Values estimated by a neural network (not calculations).

According to ML-r2SCAN+D3, a-As29Sb22Mg6Te33S10 (remark: a learned potential made the glass) has a ΔE_form of -0.06 eV atom⁻¹.